Please note that all values here are machine-learned estimates of the indicated method's results, not actual calculations or measurements. Some random noise has been added.

If surrogate HSE06 is used for the first-neighbour pair formed by La on the B sublattice and the F_i defect in zinc-blende BAs, the resulting pairing energy (isolated neutral defects minus neutral pair, positive if bound) is 1.7 eV.
Turning to a defect pair in ZnSe (F-43m) with an interstitial Sc atom next to the O interstitial, the surrogate HSE06 neutral-pair binding energy (positive when the pair is more stable than its separate neutral parts) amounts to 3.93 eV.
The pair dissociation energy (energy needed to split the neutral pair into isolated neutral defects) that surrogate HSE06 assigns to the O_i defect in the first coordination shell of one Sc atom in place of a host Ti atom in rutile TiO2 is about 0.52 eV.
The predicted defect-defect binding energy for the 1NN complex of a single Se vacancy with an added Mn atom on top of the layer in monolayer WSe2 (remark: all defects neutral), using surrogate HSE06, is 3.1 eV.
For AlAs containing the Fe-on-Al substitution and Bi on the As sublattice as nearest neighbours, the binding energy (neutral pair relative to its separate neutral parts, positive if bound) at the surrogate HSE06 level of theory is about 0.72 eV.
For reference, the surrogate HSE06 defect-pair binding energy (all species neutral, positive for attraction) for a vacancy on the Ga sublattice with the Ge-on-In substitution as its nearest neighbour in crystalline InGaZnO4, with Ga and Zn ordered in rows is about 2.73 eV.
With the surrogate HSE06 functional, the complex binding energy (sum of the two neutral formation energies minus that of the neutral pair) for O occupying one S site and the Co_i defect in adjacent positions in the MoS2 (P63/mmc) lattice works out to 0.42 eV.
System: P substituting for O and substitutional C on the O site side by side in SnO (P4/nmm); functional: surrogate HSE06; pairing energy (isolated neutral defects minus neutral pair, positive if bound): about 1.0 eV.
For the complex binding energy (sum of the two neutral formation energies minus that of the neutral pair) for the 1NN complex of a single Ti vacancy with the Ru-on-Ti substitution in tetragonal SrTiO3, the surrogate HSE06 value is 1.1 eV.
At the surrogate HSE06 level, the pairing energy (isolated neutral defects minus neutral pair, positive if bound) for an added Pd atom on top of the layer directly beside Sb substituting for Se in monolayer MoSe2 is about 1.60 eV.
The surrogate HSE06 number for the binding energy (energy released when two neutral defects form a neutral pair) of a complex of the Zn_i defect and Li on the Si sublattice at nearest-neighbour separation in Si2N2O is about 6.45 eV.
Property: defect-defect binding energy; system: the V_O defect as a nearest neighbour of a single Ta interstitial in α-Al2O3 (remark: all defects neutral); surrogate HSE06 value: 4.4 eV.
If surrogate HSE06 is used for a pair of adjacent defects in CeO2 (Fm-3m) comprising one Nb atom in an interstitial position and interstitial B, the resulting neutral-pair binding energy is 0.41 eV.
